Estimates for ideal, clean interfaces

compound  theory  remark  work of separation (WoS) [J/m²]
hexagonal La(0001) on TmAu(111)  estimated r2SCAN+rVV10  -  2.24
Im-3m Na(100) on P4/nmm SmSF(001)  estimated r2SCAN+rVV10  this method failed a lab check: work of separation  0.77
AgLaOS(001) on SrHfO$_3$(101)  estimated r2SCAN+rVV10  -  1.28
RbAgO(110) on GaP(110)  estimated r2SCAN+rVV10  -  0.44
ZrS(001) on PdCoO$_2$(0001)  estimated r2SCAN+rVV10  -  2.85
cubic C(111) on B(10-11)  estimated r2SCAN+rVV10  -  5.36
P63/mmc Tc(0001) on P6/mmm ScB2(11-20)  estimated r2SCAN+rVV10  -  4.72
BaNb$_7$O$_9$(001) on MgF$_2$(100)  estimated r2SCAN+rVV10  this method failed a lab check: work of separation  0.71
Cmc21 Y3GaO6(110) on P3121 AlPO4(10-10)  estimated r2SCAN+rVV10  -  1.49
WC(10-11) on Ba$_3$GeO(010)  estimated r2SCAN+rVV10  this method failed a lab check: work of separation  1.44
P63/mmc Ru(0001) on Pm-3m YZn(111)  estimated r2SCAN+rVV10  -  3.6
WS$_2$(0001) on SrZn$_2$As$_2$(10-11)  estimated r2SCAN+rVV10  -  0.41